# A fitted model's guesses for materials that may not exist

1. LaGaAg3B9Pd3 in Cmcm, Ag migration by the interstitial mechanism, path: the easiest: ML-r2SCAN on a learned potential's paths barrier height for migration 0.24 eV